# Learned estimates of DFT results (not first-principles results)

Fe$_{75}$Co$_{18}$Hf$_{7}$ metallic glass | ML-DFT-r2SCAN (remark: a learned potential made the glass) | energy of formation: 0.06 eV atom⁻¹
a-Se$_{42}$S$_{35}$Sb$_{23}$ | ML-r²SCAN+rVV10 (remark: a learned potential made the glass) | energy of formation: -0.04 eV atom⁻¹
a-Hf$_{0.82}$Si$_{0.18}$O$_{0.82}$N$_{0.79}$ | ML-DFT-r2SCAN (remark: a learned potential made the glass) | static dielectric constant: 21.2
R$\bar{3}$m Ba$_{3}$Nb$_{2}$O$_{8}$(0001)/Pm$\bar{3}$m KMnF$_{3}$(111) interface, coincidence cell 2 | ML-r²SCAN+rVV10 with HSE06 band edges | hole barrier from Ba$_{3}$Nb$_{2}$O$_{8}$ into KMnF$_{3}$: -0.75 eV